Task: estimate the ML-r²SCAN with HSE06's shift result for amorphous Ca36Ag35Zn29 oxide (remark: a learned potential made the glass; this method failed a lab check).
Answer: refractive index (633 nm) 2.13